Wherever a method is named below, the value is a machine-learned estimate of what it would give, not a calculation or measurement. Some random noise has been added.

The binding energy (neutral pair relative to its separate neutral parts, positive if bound) obtained with ML-estimated HSE06 for single-layer MoS2 with one boron atom adsorbed on the sheet sitting right next to one fluorine atom in place of a host S atom is 3.49 eV.
For C on O's site next to P on O's site in cubic Y2O3 (Ia-3), the binding energy of the complex (positive means attraction) for neutral pair from neutral constituents expected from ML-estimated HSE06 is about 3.37 eV.
Going by ML-estimated HSE06, the association energy (neutral pair from neutral constituents, energy cost of separating the pair) for the (V<sub>O</sub> + Pt<sub>i</sub>) complex in wurtzite ZnO (P6<sub>3</sub>mc, hexagonal) should be about 3.04 eV.
Going by ML-estimated HSE06, the binding energy of the complex for neutral pair from neutral constituents (energy cost of separating the pair) for B on Ga's site next to Se on Sb's site in zinc-blende GaSb (F-43m) should be about 0.05 eV.
The ML-estimated HSE06 data give the binding energy (neutral defects, isolated defects minus complex) for As_{Sb}–Fe_{i} in GaSb (gallium(III) antimonide) as about -0.13 eV.
In the case of the (P_O–V_O) defect complex in monoclinic zirconium oxide, the pair binding energy (neutral defects, > 0 is attractive) from ML-estimated HSE06 is about 3.3 eV.
If ML-estimated HSE06 is used for gold at an interstitial site paired with a molybdenum atom occupying an aluminum lattice site in B3 AlAs, the resulting binding energy (positive if they attract) (between neutral defects) is about 0.6 eV.
The ML-estimated HSE06 functional places the binding energy (positive if they attract) (between neutral defects) for a Moᵢ-H_O pair in bixbyite In₂O₃ (#206) at 1.0 eV.
Method: ML-estimated HSE06; property: pair binding energy (neutral defects, isolated defects minus complex); structure: substitutional phosphorus on the sulfur site adjacent to substitutional rhenium on the molybdenum site in 2H-MoS2; value: 0.7 eV.
If you need the binding energy (positive if they attract) (between neutral defects) for a B interstitial defect paired with W replacing Zn (Bᵢ–W(Zn)) in zinc telluride (ZnTe), ML-estimated HSE06 gives 2.87 eV.
The ML-estimated HSE06 number for the pairing energy (energy released on pairing) for neutral defects of In_{Ca}-Ni_{i} in cubic CaF2 (Fm-3m) is about 1.2 eV.
